Estimates, from a fitted model

ML-estimated atomic volume [Å³]
AlO6Se2Tl 15.00
BaPtTeO6 15.19
BSb0.2P0.8O4 (space group I-4) 11.16
Ge12H9NOS2 (space group P2_1/c) 17.22
SiH4I5N2F2 22.8
Cl3H3NY 17.13
Al8CeHo4 21.3
H4NO7P2Y 10.65
ordered Cd0.5Hg1.5C3Se3N3Cl 22.8
Sr2Zn0.25Pd0.75N2 18.85
H9Pd2C7NCl4O 13.25
Sr2CeRuO6 13.96
Ca3Cd3HfO8 13.61
GeNdO6Sb (space group P312) 12.75
tungsten pentoxide 12.89
K2PbBr6 33.9
NiN6H6C4Br2 12.72
Na3TaSe4 26.2
CsGa2Br7 35.2
As3C3ClEuNO13 15.58
TiNbC1.9N0.1 10.62
MnNaO6Te2 14.17
AsTe2Tl (space group R-3m) 30.3
GdIO11Tb5 14.51
K2MoN5O 17.17
Ti2V7 14.61
CdNiSe2O6 13.33
Cd4GeH6S3 16.73
KSmMnO3 15.26
As2Cs2O7Zn 18.50
RbNbMoO6 15.73
Ba2LuO6Zn3 14.72